About these data: all values are estimated by a machine-learned model of the named method and are neither calculated nor measured. Some random noise has been added.

In this work, the work of adhesion (energy per area to part the interface into relaxed surfaces, leaving the impurity where the energy is lower) for Nb(110) deposited over Cl at a coverage of 0.58 ML on Ta2C(01-11) (anti-CdI2 structure) (remark: not checked against measurements) at the surrogate r2SCAN level is 0.29 J/m².
Question: For the Pt(001)/monoclinic tungsten trioxide-type WO3(010) interface with P at an areal density of 5.4 nm^-2 (remark: not checked against measurements), what is the relaxed separation work (lower of the values for leaving the impurity on the film or on the substrate) in surrogate r2SCAN? Answer: 0.2 J/m2.
With exchange and correlation described by surrogate r2SCAN, the interfacial work of separation (both surfaces relaxed, impurity retained by the one that binds it more strongly) for ZrO2(001) (tetragonal zirconia structure) covered first with Cl at a dose of 8.9e14 cm^-2 and then with Mo(110) (remark: not checked against measurements) is 0.06 J/m2.
If surrogate r2SCAN is used for the Tl(0001)/rhombohedral MoB2-type MoB2(01-12) boundary decorated with a sheet density of 1.4e15 F atoms per cm² (remark: not checked against measurements), the resulting separation energy per unit area (after relaxation, impurity kept on the side that minimizes the energy) is 0.7 J/m².
What does surrogate r2SCAN+rVV10 give for the film-substrate work of separation (including relaxation, with the impurity remaining on the surface where it is more stable) of Ir(111) on baddeleyite-type ZrO2(111) with a sheet density of 3.0e14 Si atoms per cm² between them (remark: this method failed a lab check: a work of adhesion's change between two substrates)? 0.9 J/m2.
Using surrogate r2SCAN+rVV10, we find that the relaxed film-substrate work of separation for Ru(0001) on TaN(001) (rock salt structure) with 0.13 ML of Cr where the two meet (remark: this method has passed no lab check, and failed one on pairs that react) is 4.5 J/m².
Turning to an overlayer of Cu(111) on MnP-type NiGe(011) with 4.2 atoms/nm² of O at the buried interface (remark: not checked against measurements), the surrogate r2SCAN work of separation after relaxation amounts to 1.76 J/m2.
